Estimates for ideal, clean interfaces

Calculations on the AgMg(110)/B-terminated YB2(0001) (aluminium diboride type) interface with estimated r²SCAN+rVV10 (remark: this method has passed no lab check, and failed one on pairs that react) yield a work of separation of 3.39 J/m². Calculations on tetragonal MoSi2(101) covered by orthorhombic Mo2C(101) with estimated r²SCAN+rVV10 yield a work of separation of 4.05 J/m². With estimated r²SCAN+rVV10, we obtain for F-43m BAs(110) on R-3m RbTmS2(10-14) a work of separation of 0.51 J/m². With estimated r²SCAN+rVV10, we obtain for monoclinic LaNbO4(110) covered by tetragonal SnO2(110) a work of separation of 0.84 J/m². Calculations on cubic Mo3Si(111) covered by monoclinic Nb2Se(100) with estimated r²SCAN+rVV10 yield a work of separation of 2.89 J/m². Calculations on orthorhombic BeSiN2(100) covered by hexagonal MgB2(10-11) with estimated r²SCAN+rVV10 (remark: this method failed a lab check: work of separation) yield a work of separation of 2.48 J/m². With estimated r²SCAN+rVV10, we obtain for cubic Pd3Sn(111) covered by rhombohedral NiS(10-11) a work of separation of 1.96 J/m². With estimated r²SCAN+rVV10, we obtain for tetragonal Sn(110) covered by orthorhombic CaTi2O4(001) a work of separation of 1.29 J/m².